Estimated by a model fitted to DFT

GaN, Ti_int in the 0 charge state, wurtzite
functional: ML-predicted r2SCAN
kinetic barrier to long-range diffusion: 1.96 eV

ZrO2, interstitial Pt atoms [+4], monoclinic
functional: ML-predicted HSE06
activation energy for migration: 3.4 eV

SiC, interstitially diffusing Ti [+4], 4H
functional: surrogate r2SCAN
migration barrier: 2.33 eV

SnO2 (space group P42/mnm), Pd migration by the interstitial mechanism, rutile, charge +1
functional: ML-r2SCAN
long-range migration barrier: 0.4 eV

ZnO (space group P63mc), Pd in interstitial configuration carrying total charge +3, wurtzite
functional: ML-estimated HSE06
diffusion barrier: 1 eV

HfO2, interstitial Lu atoms, q = +1, monoclinic
functional: estimated r2SCAN
hopping barrier for long-range diffusion: 2.44 eV

CdTe (space group F-43m), Cd-site Ge with an adjacent Cd vacancy in charge state 0, zinc-blende
functional: estimated HSE06
long-range migration barrier: 1.79 eV

Al2O3, interstitially diffusing N, q = +3, θ-phase
functional: estimated r2SCAN
energy barrier for diffusion (excluding formation): 1.74 eV

fluorite CaF2, -2 state of Si substituting Ca and migrating via a Ca vacancy
functional: estimated r2SCAN
migration barrier: 1.8 eV

Si3N4, mobile interstitial Zn in charge state +2, β-phase
functional: ML-predicted HSE06
hopping barrier for long-range diffusion: 0.1 eV

fcc Ni, Li on the Ni site paired with a Ni vacancy
functional: estimated r2SCAN
migration barrier: 1.08 eV

ZnSe, C interstitial [+2], zinc-blende
functional: estimated HSE06
migration barrier: 0.98 eV

GaP (space group F-43m), +1 state of the interstitial As atom, zinc-blende
functional: estimated r2SCAN
kinetic barrier to long-range diffusion: 0.61 eV

β-Ga2O3, vacancy-mediated I_O (V_O partner) carrying total charge +1
functional: ML-predicted r2SCAN
migration energy: 3.53 eV

Si, vanadium diffusing interstitially, 1+ charge state
functional: ML-predicted r2SCAN
migration barrier: 1.26 eV

TiO2 (space group I41/amd), mobile interstitial Se in charge state +4, anatase
functional: ML-estimated r2SCAN
energy barrier for diffusion (excluding formation): 1.72 eV